Estimated by a model fitted to DFT

When Sc on Hf's site next to Si on Hf's site in polar orthorhombic HfO2 is calculated with estimated HSE06, the binding energy associated with Sc_Hf(-1) + Si_Hf(+1) → Sc_Hf–Si_Hf(0) is 0.35 eV.

When a nearest-neighbor pair of Zn in place of one Si atom and Mg on the Si site in low quartz (SiO2) is calculated with surrogate HSE06, the stabilization energy of the pair in Mg_Si(0) + Zn_Si(0) → Mg_Si–Zn_Si(0) is 2.96 eV.